F4 Mn1 (Pnma, #62) by ML-r2SCAN+U+rVV10 → conduction-band effective mass 3.7 m_e
Hg0.5Zn0.5S/AlAs0.25P0.75 on AlP(001) by ML-HSE06 + spin-orbit coupling (remark: this method failed a lab check) → barrier height for electrons going from Hg0.5Zn0.5S to AlAs0.25P0.75 0.66 eV
AgAl(SO4)2 (C2/m), (111) surface by ML-RPBE → DFT-RPBE adsorption energy E_ads of N 2.66 eV
Cu3 O4 Ta1 (P-43m, #215), interstitial hydrogen atom by ML-r2SCAN+rVV10 with HSE06 band edges (remark: further charges may be stable) → (+/0) defect level above the top of the valence band 1.20 eV
Mg2Ge (Fddd) by ML-r2SCAN → ε(0) 23.3
β-Al0.25Ga1.75O3/β-Ga2O3 on β-AlGaO3(010) by an ML model of a dielectric-dependent hybrid + spin-orbit coupling (remark: this method failed a lab check) → barrier height for electrons going from β-Al0.25Ga1.75O3 to β-Ga2O3 -0.27 eV
La2ZrIrSn2O2 (P-4m2) by ML-r2SCAN → ΔHf -1.96 eV per atom
KPt2In5 (Immm) by ML-r2SCAN → unscreened plasma frequency 4.57 eV
Ag1 Se2 Tm1 (P2_12_12_1, #19), iron-on-thulium substitution by ML-r2SCAN with HSE06 band edges (remark: further charges may be stable; 4f levels left out) → (0/-) defect level above the top of the valence band 0.45 eV
Ni0.86P0.06Si0.05B0.03 metallic glass by ML-r2SCAN (remark: a learned potential made the glass) → energy of formation from the elements -0.08 eV per atom
Hf1 Mg1 Na2 Se4 (P2/m, #10) by ML-HSE06 → estimated E_gap 1.62 eV
barium orthotitanate (001) [P2_1/c] on top of silica(10-11) [P3_221], coincidence cell 2 by ML-r2SCAN+rVV10 (remark: this method failed a lab check) → interfacial work of separation 2.13 J/m^2
Al6 B10 Cd1 (P-6m2, #187) by ML-r2SCAN → electrical resistivity at 300 K 7.0 μΩ cm
Ca1 O4 Si1 V1 (Pnma, #62) by ML-r2SCAN → ε(0) 7.4
Al0.0625Ga0.9375As0.5Sb0.5–In0.625Al0.375As0.1875P0.8125 heterointerface on GaAs(001) by ML-HSE06 + spin-orbit coupling (remark: this method failed a lab check) → barrier height for electrons going from Al0.0625Ga0.9375As0.5Sb0.5 to In0.625Al0.375As0.1875P0.8125 0.03 eV
Al1 Mn12 (P-4m2, #115) by ML-r2SCAN → ΔHf 0.01 eV per atom
ruthenium aluminide (110) on Ti-terminated titanium aluminum carbide 312 (0001) by ML-r2SCAN+rVV10 (remark: this method failed a lab check) → interfacial work of separation 4.98 J/m^2
In0.25Ga0.75As0.875Sb0.125–In0.9375Al0.0625As0.125P0.875 heterointerface on InP(001) by ML-HSE06 + spin-orbit coupling (remark: this method failed a lab check) → barrier height for holes going from In0.25Ga0.75As0.875Sb0.125 to In0.9375Al0.0625As0.125P0.875 0.57 eV
Ba5 Bi2 O1 S1 (P4/mmm, #123), (100) surface by an ML model of the study of adsorption in HSE06+D4 (starting from r2SCAN's structures) → E_ads of CO (HSE06+D4) -0.79 eV
Au1 In1 S4 Zn2 (I-42m, #121), (102) surface by ML-r2SCAN → surface energy 0.42 J/m^2
CsRbZn (R3m) by ML-HSE06 → estimated E_gap 0.00 eV
molybdenum ditelluride monolayer supported on palladium ditelluride by ML-r2SCAN+rVV10 with HSE06 band edges (remark: this method failed a lab check) → electron barrier height 0.84 eV
a-Ge0.76Nb0.21Ti0.03O2.1 by ML-r2SCAN (remark: a learned potential made the glass) → static dielectric constant ε0 7.7
Hf3 Sb4 (I-43d, #220), oxygen-on-antimony substitution by ML-r2SCAN with HSE06 band edges (remark: further charges may be stable) → (+/0) defect level above the top of the valence band 0.37 eV